# Machine-learning estimates for possibly hypothetical materials (not simulated directly)

With ML-r2SCAN, we obtain for orthorhombic ZnInPSe (space group No. 31) a high-frequency dielectric constant ε∞ (r2SCAN) of 7.93.